| formula | symmetry | case | method | remark | result |
|---|---|---|---|---|---|
| Co3Fe2Ba2Ge4C | #8 | - | ML-r²SCAN | - | ρλ along the worst axis 85 ×10⁻¹⁶ Ω m² |
| Nb3Mg5C8 | #166 | - | ML-r²SCAN | - | absorptive part of the interband relative permittivity at 0.75 eV 20.2 |
| K18SbP5 | #187 | - | ML-r²SCAN | - | net spin moment 0.000 μB/atom |
| PCoBr4 | #82 | - | ML-r2SCAN+U+rVV10 shifted to the HSE06 gap | - | photon energy hν at the 10 per micron onset of direct absorption 3.34 eV |
| InAsP6 | #160 | - | ML-r2SCAN+rVV10 | - | A^U 3.2 |
| Al3VHf2 | #166 | - | ML-r²SCAN | - | longitudinal sound velocity 5.77 km s⁻¹ |
| RuMn7O16 | #65 | - | ML-r2SCAN+U | - | energy gain of the FM state over the most stable alternative spin configuration -28 meV per magnetic atom |
| La6P3SeS2 | #12 | - | ML-r²SCAN | - | absorptive part of the interband relative permittivity at 1.5 eV 0.335 |
| Be6ReO8 | Fm-3m | - | ML-r²SCAN | - | maximum local magnetic moment 1.45 μ_B |
| ordered CdSe0.75S0.25 | #160 | (0001) slab, from the bulk band edges | ML-HSE | - | CBM depth below vacuum 4.61 eV |
| Pd(001) on CrB-structured NbB(111) | - | - | ML-r2SCAN+rVV10 | this method failed a lab check | work of adhesion (limited to the metal's work of cohesion) 4.24 J m-2 |
| In2LiBa | #164 | - | ML-r²SCAN | - | Young's modulus of elasticity 44.4 GPa |
| HfCu2 | P-3m1 | - | ML-r²SCAN | - | A^U 1.75 |
| InCd2BiO6 | #146 | - | ML-r²SCAN | - | vibrational energy at 0 K 55.0 meV/atom |
| Ga3Zn5GeB3 | #71 | - | ML-r²SCAN | - | CIELAB lightness L* 88.2 |
| MgHf3C2 | #194 | - | ML-r²SCAN | - | ε″(633 nm) 13.2 |
| Ca2Zr3As3O12Br | #176 | - | ML-r2SCAN shifted to the HSE06 gap + spin-orbit coupling | - | Abbe number 26.8 |
| GaZnAlTe4 | #2 | - | ML-r2SCAN + spin-orbit coupling | - | electronic band gap at the r2SCAN+SOC level 1.02 eV |
| Tb2Tl3Br9 | #2 | - | ML-r2SCAN+rVV10 | - | conduction-band effective mass along c 1.46 m_e |
| Pt3DySi2 | #74 | - | ML-r²SCAN | - | Young's modulus of elasticity 146 GPa |
| Au5Ca | #191 | - | ML-r²SCAN | - | electronic density of states N(EF) with SO coupling 0.325 per eV per atom |
| In36H36N2Ga2 | #2 | - | ML-r2SCAN+rVV10 shifted to the HSE06 gap | - | photon energy hν at the 10 per micron onset of direct absorption 1.89 eV |
| Cd4SeS3 | Pmn21 | - | ML-r2SCAN+rVV10 | - | stiffness coefficient c44 12.4 GPa |
| Cu3InAu2Ca2 | #8 | - | ML-r²SCAN | - | average elastic wave velocity vm 1.90 km s⁻¹ |